Output of a DFT surrogate for possibly hypothetical materials (not calculations)

Calculations on Cl7SbZn (C2/c, #15) with ML-HSE06 hybrid DFT yield an estimated band gap of 2.8 eV.

With ML-r2SCAN, quasi-harmonic to first order, we obtain for MoN2U (Pnma, #62) a mean linear thermal expansion at 300 K by r2SCAN of 6 10⁻⁶/K.

With ML-r2SCAN meta-GGA, we obtain for zirconium(IV) telluride (100) (Fd-3m, #227) an adsorption energy of N by r2SCAN of 0.6 eV.

Calculations on amorphous 38.9In2O3–44.4HfO2–16.7SnO2 (mol%) with ML-r2SCAN+rVV10 (remark: a learned potential made the glass) yield a density of 7.7 g/cm³.

Calculations on Al3InO8Zn2 (R-3m, #166) with ML-PBEsol+U yield an electronic permittivity of 3.6.

Calculations on a substitutional potassium impurity at the barium site (KBa) in barium monoselenide (P63/mmc, #194) with an ML model of the study of a defect (r2SCAN, against HSE06's band edges, with one trapped carrier's self-interaction removed) (remark: further charges may be stable) yield a defect's formation energy in mid-gap, under the growth that favours it of -0.2 eV.

Calculations on H20C18N3O7 (P21/c, #14) with ML-r2SCAN meta-GGA yield an electronic permittivity of 2.9.

With ML-DFT (PBEsol), we obtain for Al2Zn4RuRh (C2/m) a resistivity at 300 K of 19 μΩ cm.

Calculations on Bi2SbTe5 (R3m, #160) with ML-HSE06 hybrid DFT yield an estimated band gap of 0.0 eV.

Calculations on the Fe3Sc–a-ZrO2 interface with ML-r2SCAN meta-GGA (remark: a learned potential made the glass; this method failed a lab check) yield an effective work function of 3.7 eV.

Calculations on Mg-doped Ag at 800 K with ML-r2SCAN meta-GGA yield a free energy of segregation to grain boundaries of -0.1 eV.

With ML-r2SCAN+rVV10, we obtain for the (110) surface of Ba3Ga2As4 (C2/c) (from the bulk band edges) an ionization potential of 3.3 eV.

Calculations on P3221 SiO2(01-11) with an I-42d ZnCN2(110) overlayer with ML-r2SCAN+rVV10 (remark: this method failed a lab check) yield a work of separation of 1.3 J/m².

With ML-r2SCAN meta-GGA, we obtain for GeSr2Zn (111) (Fm-3m, #225) a surface energy of 0.6 J/m2.

With ML-r2SCAN meta-GGA, we obtain for Be3F12Fr2Mg2 (P213, #198) an estimated band gap of 7.7 eV.

With ML-HSE06 hybrid DFT, we obtain for the (11-20) surface of CuAl2SbO6 (P3) (from the bulk band edges) an ionization potential of 6.4 eV.

Calculations on amorphous Pt30Te47Se23 with ML-r2SCAN meta-GGA (remark: a learned potential made the glass) yield a static dielectric constant of 22.

Calculations on the (110) surface of ScHf2N (Immm) with ML-r2SCAN meta-GGA yield a surface energy of 1.7 J/m2.

Calculations on TiN(001)/TiB(210) (FeB structure) with ML-r2SCAN+rVV10 (remark: this method failed a lab check) yield a work of separation of 2.3 J/m².

With ML-r2SCAN meta-GGA, we obtain for CoCuNiSc5ZnZr (P4mm, #99) a formation energy of -0.3 eV/atom.

With an ML model of a dielectric-dependent hybrid+SOC, we obtain for KTa0.75Sb0.25O3/LaScO3 on NdScO3(001) (remark: this method failed a lab check) a hole barrier from the first layer into the second of -0.3 eV.

Calculations on GaGe2O6Rb (110) (C2/c, #15) with ML-r2SCAN meta-GGA yield a surface energy of 0.6 J/m2.

Calculations on La2BiTe (R-3m) with ML-r2SCAN+rVV10 yield a shear modulus of 30 GPa.

Calculations on C2TiZr (P21/m, #11) with ML-HSE06 hybrid DFT yield an estimated band gap of 0.0 eV.

Calculations on Al0.3125Ga0.6875As/AlAs on AlAs0.625Sb0.375(001) with ML-HSE06+SOC (remark: this method failed a lab check) yield an electron barrier from the first layer into the second of 0.1 eV.

Calculations on Ag8Al7BO16 (P1, #1) with ML-r2SCAN meta-GGA yield a shear modulus of 32 GPa.

Calculations on VTe2/single-layer InSe with ML-r2SCAN+rVV10 with HSE06 band edges (remark: this method failed a lab check) yield an electron barrier of 0.8 eV.

With ML-r2SCAN meta-GGA, we obtain for paired Ga-on-Mg and Mg-on-Ga antisites in Cu2GaIr5Mg2 (P4/mbm, #127) (charge: 0) an energy to exchange two nearby atoms of 0.9 eV.

With ML-r2SCAN meta-GGA, we obtain for Co15DyNdP6Si2 (P63mc, #186) a bulk modulus of 207 GPa.

Calculations on a neutral S vacancy in PbCuPuS3 (P21/m) (S-rich) with ML-r2SCAN+rVV10 yield a formation energy of 3.0 eV.

With ML-HSE06 hybrid DFT, we obtain for CdTe2Zn (103) (I-42d, #122) (from the bulk band edges) an ionization potential of 5.7 eV.

With ML-r2SCAN+rVV10, we obtain for Pnnm RuSb2(110) with a P-3m1 Mg3Sb2(0001) overlayer, lattice match 2 (remark: this method failed a lab check) a work of separation of 1.0 J/m².